ML-r2SCAN with HSE06's shift gives amorphous Si20La14Te37S29 (remark: a learned potential made the glass; this method failed a lab check) a predicted Tauc gap of 1.52 eV.
ML-r²SCAN predicts that SrMgHf₂S₆ in #12 has a mean electron effective mass of 0.77 electron masses.
ML-r2SCAN with HSE06's shift predicts that glassy germanium-silicon-tellurium-sulfur (6 at.% Ge, 19 at.% Si, 25 at.% Te and 50 at.% S) (remark: a learned potential made the glass; this method failed a lab check) has a predicted Tauc gap of 1.17 eV.
ML-r2SCAN+rVV10 gives the (110) face of Co₂Ni₃Pt₃ in #47 a surface energy of 2.53 J/m².
ML-r2SCAN+U predicts that MnIn₂F₅ in #60 has a predicted band gap of 1.84 eV.
ML-r2SCAN+rVV10 predicts that monolayer BiOI on RuAl(110) has a unrelaxed work of separation of 0.70 J/m².
ML-r²SCAN gives SrHfSiO5 in C2/c a hole mass of 2.43 m_e.
ML-r2SCAN+rVV10 gives amorphous Sn19Mg60S21 (remark: a learned potential made the glass) a density of 3.09 g/cm³.
ML-r2SCAN with HSE06 band edges gives SnP3 on Ge(001) (remark: this method failed a lab check) an electron barrier of 0.37 eV.
ML-r2SCAN+rVV10 gives C6H8Cl4N4Pd in P21/c a hole mass of 6.9 m_e.
ML-HSE06 predicts that Li2SnBr3Cl in Amm2 has a predicted band gap of 2.54 eV.
ML-HSE06 + spin-orbit coupling gives a Hg₀.₃₇₅Cd₀.₆₂₅Se/Al₀.₆₈₇₅Ga₀.₃₁₂₅As₀.₂₅Sb₀.₇₅ heterostructure on a (001) InP substrate (remark: this method failed a lab check) a hole barrier from the first layer into the second of -0.82 eV.
ML-r²SCAN gives the (101̄1) face of TiYC₂ in #194 a work function of 2.88 eV.
ML-r2SCAN with HSE06's shift gives glassy Zr₁₃.₇Al₁₁.₃Hf₁₀.₂O₆₄.₈ (remark: a learned potential made the glass; this method failed a lab check) a predicted Tauc gap of 5.34 eV.
ML-r2SCAN with HSE06's shift predicts that glassy Ti₁₇.₂Zr₁₃.₉Nb₂O₆₇ (remark: a learned potential made the glass; this method failed a lab check) has a predicted Tauc gap of 4.18 eV.
ML-r2SCAN+U predicts that the neutral oxygen vacancy in CuMnO₃ in #148 (in the oxygen-rich limit) has a formation energy of 2.83 eV.